Throughout this document, values are a machine-learned model's estimates of what the named functional would produce, not calculations or measurements. Some random noise has been added.

We consider Re(0001) on baddeleyite-structured ZrO2(-111) with an amount of S equivalent to 0.95 ML between them (remark: this method failed a lab check: a work of adhesion's change between two substrates), for which the ML-estimated r2SCAN+rVV10 work of separation after relaxation is 0.5 J/m2.
The ML-estimated r2SCAN+rVV10 value of the work of separation for O-terminated PdCoO2(0001) coated with Rh(001), with H at an areal density of 7.3 nm^-2 at the boundary (remark: this method has passed no lab check, and failed one on pairs that react) is 1.5 J/m2.
Result for Co(0001)/La2SiO5(100) with an amount of H equivalent to 0.45 ML between film and substrate (remark: not checked against measurements), ML-estimated r2SCAN level, separation energy per unit area (after relaxation, impurity kept on the side that minimizes the energy): 0.50 J/m2.
According to ML-estimated r2SCAN, the work of separation after relaxation for W(110) in contact with LaScO3(100) across an interface containing F at 9.8 atoms per nm² (remark: not checked against measurements) equals 1.5 J/m2.
In this work, the interfacial work of separation for the Ni(001)/Pd-terminated PdCoO2(0001) boundary decorated with 10.4 atoms of N per square nanometre (remark: this method has passed no lab check, and failed one on pairs that react) at the ML-estimated r2SCAN+rVV10 level is 3.3 J/m2.
ML-estimated r2SCAN predicts the work of separation (relaxed, with the impurity staying on whichever surface gives the lower energy) for the interface between Pd(111) and La2O3(0001) containing C at a dose of 5.6e14 cm^-2 (remark: not checked against measurements) to be 1.50 J/m2.
The short answer is that the ML-estimated r2SCAN separation energy per unit area (after relaxation, impurity kept on the side that minimizes the energy) for Ru(0001) on PdCoO2(01-12) with O at 0.67 monolayer coverage trapped beneath the film (remark: not checked against measurements) is 0.4 J/m2.
Here the work of separation after relaxation for the Ag(111)-on-La2SiO5(-101) interface carrying 11.7 O atoms per square nanometre (remark: not checked against measurements) is given by ML-estimated r2SCAN as about 0.7 J/m2.
The ML-estimated r2SCAN+rVV10 value of the relaxed work of adhesion for Al3Sc(111) in contact with HfSi(210) across an interface containing N at 3.8 atoms per nm² (remark: this method has passed no lab check, and failed one on pairs that react) is about 2.3 J/m2.
For an overlayer of Cu(111) on Sr-terminated SrZrO3(101) with a sheet density of 8.9e14 B atoms per cm² at the buried interface (remark: this method failed a lab check: a work of adhesion's change between two substrates), ML-estimated r2SCAN+rVV10 gives the work of adhesion (energy per area to part the interface into relaxed surfaces, leaving the impurity where the energy is lower) as 1.9 J/m2.
Note on YF3(111) coated with RuAl(110), with Mg impurities at 7.6e14 cm⁻² at the boundary (remark: not checked against measurements): relaxed interfacial work of separation with ML-estimated r2SCAN is 0.7 J/m2.
Next is the TiN(001)/MoB(112) interface after the addition of an amount of O equivalent to 0.56 ML (remark: not checked against measurements), where ML-estimated r2SCAN puts the separation energy per unit area (after relaxation, impurity kept on the side that minimizes the energy) at 1.19 J/m2.
The work of adhesion (energy per area to part the interface into relaxed surfaces, leaving the impurity where the energy is lower) for Re(0001) on TiC(110) with B at an areal density of 3.8 nm^-2 trapped beneath the film (remark: this method has passed no lab check, and failed one on pairs that react), according to ML-estimated r2SCAN+rVV10, is 4.6 J/m2.
The value we adopt for the ML-estimated r2SCAN+rVV10 relaxed work of separation (cost per unit area of detaching the film, with the impurity on the more favourable face) of Al(111) on MgB-terminated MgB2(10-14) with Cl at a dose of 6.8e14 cm^-2 where the two meet (remark: this method has passed no lab check, and failed one on pairs that react) is about 0.31 J/m2.
